ML estimates for materials that may not exist (not first-principles results):

Li3Zn4TaSe4O4(001) surface (space group P-4, No. 81) / ML-r2SCAN / surface formation energy: 0.52 J/m2
amorphous silicon scandium oxide (Si0.88Sc0.12O1.94) / ML-r2SCAN (remark: a learned potential made the glass) / predicted electronic gap counting tail states: 4.73 eV
K2AgNiO4 (space group P4_2/m, No. 84) / ML-r2SCAN / shear elastic modulus: 17.7 GPa
a-AlScLaON (35.9 at.% Al, 6.4 at.% Sc, 3.2 at.% La, 27.3 at.% O and 27.3 at.% N) / ML-r2SCAN+rVV10 (remark: a learned potential made the glass) / per-atom formation energy: -2.34 eV/atom
GeI2 (space group P-3m1, No. 164) / ML-DD-r2SCANH with spin-orbit coupling / predicted Eg: 2.60 eV
Li contact on InGaP2 (001) / ML-r2SCAN / interface energy: -2.67 J/m2
Y2O3 (space group Ia-3), Mn on Y's site / ML-HSE06 (remark: further charges may be stable) / donor level (+/0) above Ev: 1.69 eV
Li5Mo10N13 (space group P4mm, No. 99) / ML-r2SCAN / shear elastic modulus: 160 GPa
amorphous Co58N16Si26 at 3.194 g/cm³ / ML-r2SCAN+rVV10 (remark: a learned potential made the glass) / elastic modulus (E): 327 GPa
CuFeRh2O5 (space group P-6m2, No. 187) / ML-r2SCAN+U / predicted Eg: 0.69 eV
MoSi2 (110)/cubic C (110) stack / ML-r2SCAN+rVV10 with HSE06 band edges (remark: this method failed a lab check) / n-type Schottky barrier: 4.29 eV
film of W (110) on Pd2Si (0001) (Fe2P structure) / ML-r2SCAN+rVV10 (remark: this method failed a lab check) / work of separation (WoS): 3.84 J/m2
KTlRe2O8 (space group P-1, No. 2) / ML-r2SCAN / hole eff. mass: 3.6 m₀
Zr4CN3 (space group C2/m, No. 12) / ML-r2SCAN / predicted Eg: 0.00 eV
La3Zn3In2 (space group Cmcm, No. 63), interchange of one La atom and one Zn atom, charge: 0 / ML-r2SCAN / total energy change on exchanging the positions of two nearby atoms: 1.94 eV
Zr8C7(100) surface (space group Fm-3m, No. 225) / ML-r2SCAN / surface formation energy: 1.73 J/m2